Approximate values from a learned model.

| compound | symmetry | system | functional | valence band maximum below the vacuum level [eV] |
|---|---|---|---|---|
| CdPuO<sub>4</sub> | Cmmm | (0 1 0) slab | ML-DFT-r2SCAN | 6.35 |